Values estimated by a neural network for known or invented materials

At the ML-r2SCAN level, amorphous 70.1SiO<sub>2</sub>–21.4La<sub>2</sub>O<sub>3</sub>–8.4Al<sub>2</sub>O<sub>3</sub> (mol%) (remark: a learned potential made the glass) shows a formation energy of -3.24 eV/atom.
At the ML-r2SCAN+rVV10 with HSE06 band edges level, R-3c AlF3(10-14) on Pnnm RuAs2(001) shows a valence offset (film less substrate) of -6.50 eV.
According to ML-r2SCAN, Au3Fe on amorphous ZrO2 (remark: a learned potential made the glass; this method failed a lab check) has an effective work function of 4.64 eV.
At the ML-r2SCAN+rVV10 level, monoclinic C<sub>14</sub>H<sub>10</sub>CoN<sub>8</sub>O<sub>2</sub> (space group C2/m) shows a hole mass of 13.4 m_e.
According to ML-r2SCAN+rVV10 with HSE06 band edges, an Au(110) contact to single-layer ZrS<sub>2</sub> (remark: this method failed a lab check) has an electron barrier of 0.33 eV.
According to ML-r2SCAN, amorphous Fe94Zn6 (remark: a learned potential made the glass) has a formation energy of 0.12 eV/atom.
According to ML-r2SCAN, LaHf6As4 (space group I4/mmm) has a bulk modulus of 120 GPa.
According to ML-HSE06+SOC, CdSSe (68.75% Se)/GaAsSb (31.25% Sb), coherently strained to (110)-oriented AlAs<sub>0.4375</sub>Sb<sub>0.5625</sub> (remark: this method failed a lab check) has an electron barrier from the first layer into the second of 0.13 eV.
At the ML-r2SCAN level, the orthorhombic Fe<sub>13</sub>Mn<sub>3</sub> (104) surface (space group Amm2) shows a work function of 4.38 eV.
According to an ML model of a dielectric-dependent hybrid+SOC, BiScO3/CaHf0.75Ti0.25O3 on BaSnO3(001) (remark: this method failed a lab check) has an electron barrier from the first layer into the second of 0.47 eV.
According to ML-r2SCAN, CrSnMoPbO10 (space group P1) has an electronic permittivity of 4.53.
According to ML-PBEsol, tetragonal H<sub>2</sub>Mg<sub>2</sub>Pd (space group I4/mmm) has a phonon-limited resistivity at 300 K of 7.5 μΩ cm.
At the ML-r2SCAN level, the (170) surface of ScNO4 (space group Cmcm) (from the bulk band edges) shows an ionization energy of 8.05 eV.
According to ML-r2SCAN, monoclinic Pt<sub>2</sub>Sb<sub>3</sub>Tl (space group Pm) has a plasma frequency of 4.03 eV.
At the ML-r2SCAN level, rhombohedral Ba<sub>2</sub>Ga<sub>6</sub>RhZn (space group R-3m) shows a bulk modulus of 61 GPa.
According to ML-r2SCAN+rVV10, a neutral Se vacancy in Mo2SeO3 (space group P3m1) (Se-rich) has a defect formation energy of 2.51 eV.
According to ML-r2SCAN+rVV10, melt-quenched amorphous Al–B–Si–O–N (31.9 at.% Al, 5.5 at.% B, 4.6 at.% Si, 43.5 at.% O and 14.5 at.% N) (remark: a learned potential made the glass) has a density of 2.95 g/cm³.
According to ML-HSE06+SOC, CdMgTe (56.25% Cd)/CdTe, coherently strained to (001)-oriented CdTe (remark: this method failed a lab check) has an electron barrier from the first layer into the second of -0.41 eV.
According to ML-r2SCAN+rVV10, orthorhombic AlGd<sub>3</sub>O<sub>6</sub> (space group Cmc2<sub>1</sub>) has a mean electron mass of 3.7 m_e.
According to ML-r2SCAN, the orthorhombic AlGe<sub>2</sub>Sc<sub>3</sub> (101) surface (space group Immm) has a surface energy of 1.32 J/m2.
According to an ML model of a dielectric-dependent hybrid+SOC, CaSnO<sub>3</sub>/KTa<sub>0.75</sub>Nb<sub>0.25</sub>O<sub>3</sub>, coherently strained to (001)-oriented SrTiO<sub>3</sub> (remark: this method failed a lab check) has an electron barrier from the first layer into the second of -1.09 eV.
According to ML-r2SCAN, the cubic CuIr<sub>2</sub> (100) surface (space group Fd-3m) has a work function of 5.15 eV.
At the ML-r2SCAN with HSE06 band edges level, Mg vacancy in MgSiP2 (space group Pmc21) (remark: further charges may be stable) shows a transition level above valence band (0/-1) of 0.65 eV.
At the ML-r2SCAN+rVV10 level, cubic BaBe<sub>4</sub>Te<sub>5</sub> (space group P2<sub>1</sub>3) shows an energy of formation of -0.64 eV/atom.